Output of a DFT surrogate for real and hypothetical materials (not first-principles results)

According to ML-r2SCAN meta-GGA, Th2AuGa3 (P-6m2) has an ωp of 2.85 eV.

According to ML-r²SCAN with HSE06 band edges, a CaPb3 contact on Ge(001) (remark: this method failed a lab check) has an Ec − EF at the interface of 0.33 eV.

According to ML-r²SCAN+rVV10 with HSE06 band edges, the ML HfS2/In(101) interface (remark: this method failed a lab check) has an Ec − EF at the interface of 0.24 eV.

According to ML-r²SCAN+rVV10, non-crystalline ScSiOx (Sc:Si = 69:31) (remark: a learned potential made the glass) has a formation energy of -3.52 eV per atom.

At the ML-r²SCAN+rVV10 level, orthorhombic Ra4SrS5 (Immm) shows a G of 25.1 GPa.

At the ML-GW (G0W0@r²SCAN) level, orthorhombic HfAs2Se5 (Pbcn) shows a predicted bandgap energy of 1.43 eV.

According to ML-r²SCAN+rVV10 with HSE06 band edges, Fm-3m Co(111) on I-42d CuInS2(101) (remark: this method failed a lab check) has an Ec − EF at the interface of 0.27 eV.

According to ML-r2SCAN meta-GGA, cubic Mg7Sc6Co2NiPd (Fm-3m) has a bulk modulus of 64 GPa.

According to ML-r²SCAN+U+rVV10, monoclinic Rb2Cr4Cl9F3 (C2/c) has a predicted bandgap energy of 0.79 eV.

According to ML-r²SCAN+U, BaV2SbO8 (R-3) has a bulk modulus of 43.2 GPa.

At the ML-r2SCAN meta-GGA level, the (121) surface of triclinic CdSiMo3Au2Se16 (P-1) (from the bulk band edges) shows a VBM depth below vacuum of 5.40 eV.

According to ML-RPBE, the (110) surface of ZrSc2Mn12V2Fe4 (P4/mmm) has a specific surface energy of 1.69 J/m².

According to ML-r²SCAN+rVV10, AgMg(110)/ZrO2(−111) (baddeleyite type) (remark: this method failed a lab check) has an interface separation energy of 1.09 J/m².

According to ML-r²SCAN with hybrid band edges, an AlGaAs2 channel with an a-Si0.8Tm0.2O1.9 dielectric (remark: a learned potential made the glass; this method failed a lab check; 4f levels left out) has a barrier height for electrons going from AlGaAs2 to Si0.8Tm0.2O1.9 of 2.40 eV.

According to ML-r²SCAN with HSE06's shift, non-crystalline Sn–Si–Sb–S (47 at.% Sn, 14 at.% Si, 24 at.% Sb and 15 at.% S) (remark: a learned potential made the glass; this method failed a lab check) has a predicted E_Tauc of 0.27 eV.

According to ML-r²SCAN with hybrid band edges, a GaN channel with an a-Sr0.6Tb0.4O1.2 dielectric (remark: a learned potential made the glass; this method failed a lab check; 4f levels left out) has a barrier height for electrons going from GaN to Sr0.6Tb0.4O1.2 of 1.24 eV.

According to ML-r²SCAN+rVV10, orthorhombic C5H10Ag2N4S2 (Pbam) has a heat of formation of -0.05 eV per atom.

According to ML-DFT (PBEsol), the (11-20) surface of hexagonal Ba2PtIn2 (P63) has a specific surface energy of 0.55 J/m².

At the ML-r²SCAN+rVV10 level, non-crystalline SnZrZnOx (Sn:Zr:Zn = 53:32:15) (remark: a learned potential made the glass) shows an elastic modulus of 127 GPa.

At the ML-r²SCAN+rVV10 level, BeZnP4 (P212121) shows a me* of 0.65 m₀.

At the ML-r²SCAN+rVV10 level, cubic CaMgSe2 (Fd-3m) shows a r2SCAN-BTE orientationally averaged lattice thermal conductivity at 300 K in the isotopically pure limit of 5.3 W m-1 K-1.

According to ML-r2SCAN meta-GGA, orthorhombic La3TaO7 (C2221) has a hole effective mass mp* of 2.48 m₀.

According to ML-r²SCAN+rVV10 with HSE06 band edges, Be(0001) on ZnWO4(010) (wolframite structure) has an Ec − EF at the interface of 0.58 eV.

At the ML-HSE06 + SOC level, tetragonal Ce2CoSe4 (I41/acd) shows a me* of 6.2 m₀.